formula	theory	remark	conduction band offset ΔEc (positive if lower in In0.9375Al0.0625As) [eV]
In0.9375Al0.0625As/Al0.25Ga0.75Sb on In0.5625Ga0.4375As(001)	ML-HSE06+SOC	this method failed a lab check	1.0